Machine-learning estimates, not calculations

formula & case & functional & binding energy (positive if they attract) (Al_C(-1) + Cu_i(0) → Al_C–Cu_i(-1)) [eV] \\
\hline
diamond & Al substituting for C next to one Cu atom in an interstitial position & ML-estimated HSE06 & 0.4 \\